Values estimated by a neural network for real and hypothetical materials (not simulated directly)

We ran ML-r2SCAN with HSE06 band edges on the TiCo3/SiGe(110) metal-semiconductor junction (remark: this method failed a lab check) and found that its p-type Schottky barrier is 0.41 eV.
When cubic Sc2O3(110) grown on hexagonal perovskite Ba5Ta4O15(0001) is calculated with ML-r2SCAN+rVV10 with HSE06 band edges, the Ec(Sc2O3) - Ec(Ba5Ta4O15) is 2.01 eV.